Estimates, from a fitted model

Each compound, then its ML-estimated refractive index
K3Na3Al2F12: 1.35
Cs2ZnPtF8: 1.56
Cs2Cd2(SO4)3: 1.60
NaNiPO4: 1.65
AlAsSe4: 2.67
TlIBr2: 2.30
Sr2Li2SeO4: 1.84
AgBSi3O8: 1.63
NaCr(HfO3)2 [C2/c, #15]: 2.07
CuTc3AgO9F6: 1.97
Zn3WO6: 2.14
Sr0.04Ba0.96Fe0.89F4: 1.50
K4Zn3Cl10: 1.59
Na2AlGe3HO9: 1.60
Si2P2O [Cmc21, #36]: 2.57
BaHf(NbO4)2: 2.16